Surrogate-model predictions

monoclinic HfO2, Fe substitutional on Hf adjacent to interstitial Cr | ML-predicted HSE06 | binding energy (positive if bound) for (Fe_Hf–Cr_i)^{×} from Fe_Hf′ + Cr_i^{•}: 1.5 eV